- Zn<sub>0.25</sub>Cd<sub>0.75</sub>Se–Al<sub>0.875</sub>Ga<sub>0.125</sub>P heterointerface (substrate: Zn<sub>0.25</sub>Cd<sub>0.75</sub>Se(001)): ML-HSE06+SOC (remark: this method failed a lab check) electron barrier from the first layer into the second 0.30 eV
- Al0.125Ga0.875Sb/Al0.25Ga0.75Sb on In0.75Al0.25As(001): ML-HSE06+SOC (remark: this method failed a lab check) electron barrier from the first layer into the second 0.08 eV
- Al0.25Ga0.75As0.6875P0.3125/In0.25Al0.75As0.8125Sb0.1875 on GaAs(001): ML-HSE06+SOC (remark: this method failed a lab check) electron barrier from the first layer into the second -0.21 eV
- MgS<sub>0.9375</sub>Se<sub>0.0625</sub>–In<sub>0.5</sub>Al<sub>0.3125</sub>Ga<sub>0.1875</sub>As heterointerface (substrate: Hg<sub>0.3125</sub>Zn<sub>0.6875</sub>Se(110)): ML-HSE06+SOC (remark: this method failed a lab check) electron barrier from the first layer into the second -0.58 eV
- Zn<sub>0.8125</sub>Mg<sub>0.1875</sub>Se–AlAs<sub>0.3125</sub>Sb<sub>0.6875</sub> heterointerface (substrate: In<sub>0.9375</sub>Ga<sub>0.0625</sub>P(001)): ML-HSE06+SOC (remark: this method failed a lab check) electron barrier from the first layer into the second 0.36 eV
- Si<sub>0.03125</sub>Ge<sub>0.96875</sub>–Cd<sub>0.0625</sub>Mg<sub>0.9375</sub>S heterointerface (substrate: GaAs(001)): ML-HSE06+SOC (remark: this method failed a lab check) electron barrier from the first layer into the second 0.41 eV
- In0.25Ga0.75As/Hg0.625Zn0.375Se on AlAs(001): ML-HSE06+SOC (remark: this method failed a lab check) electron barrier from the first layer into the second -0.77 eV
- In<sub>0.0625</sub>Ga<sub>0.9375</sub>As–In<sub>0.375</sub>Al<sub>0.625</sub>As<sub>0.5</sub>Sb<sub>0.5</sub> heterointerface (substrate: Al<sub>0.75</sub>Ga<sub>0.25</sub>P(001)): ML-HSE06+SOC (remark: this method failed a lab check) electron barrier from the first layer into the second -0.27 eV
- In<sub>0.875</sub>Ga<sub>0.125</sub>As–InP heterointerface (substrate: In<sub>0.875</sub>Al<sub>0.125</sub>As(001)): ML-HSE06+SOC (remark: this method failed a lab check) electron barrier from the first layer into the second 0.47 eV
- In0.6875Al0.1875Ga0.125As/In0.3125Al0.5Ga0.1875Sb on InAs(001): ML-HSE06+SOC (remark: this method failed a lab check) electron barrier from the first layer into the second 1.08 eV
- In0.125Al0.875As0.0625Sb0.9375/GaSb on GaSb(001): ML-HSE06+SOC (remark: this method failed a lab check) electron barrier from the first layer into the second -0.44 eV
- In<sub>0.125</sub>Ga<sub>0.875</sub>As<sub>0.9375</sub>P<sub>0.0625</sub>–In<sub>0.125</sub>Al<sub>0.875</sub>As heterointerface (substrate: GaAs(110)): ML-HSE06+SOC (remark: this method failed a lab check) electron barrier from the first layer into the second 0.18 eV
- GaAs0.875P0.125/In0.0625Al0.9375P0.6875Sb0.3125 on GaAs0.875P0.125(001): ML-HSE06+SOC (remark: this method failed a lab check) electron barrier from the first layer into the second -0.18 eV
- In<sub>0.375</sub>Al<sub>0.0625</sub>Ga<sub>0.5625</sub>As<sub>0.1875</sub>P<sub>0.0625</sub>Sb<sub>0.75</sub>–ZnSe<sub>0.3125</sub>Te<sub>0.6875</sub> heterointerface (substrate: CdSe(001)): ML-HSE06+SOC (remark: this method failed a lab check) electron barrier from the first layer into the second 0.49 eV
- Si<sub>0.4375</sub>Ge<sub>0.5625</sub>–Si<sub>0.0625</sub>Ge<sub>0.84375</sub>Sn<sub>0.09375</sub> heterointerface (substrate: Si(001)): ML-HSE06+SOC (remark: this method failed a lab check) electron barrier from the first layer into the second 0.07 eV
- Zn<sub>0.625</sub>Mg<sub>0.375</sub>S–AlP heterointerface (substrate: GaP(001)): ML-HSE06+SOC (remark: this method failed a lab check) electron barrier from the first layer into the second -0.45 eV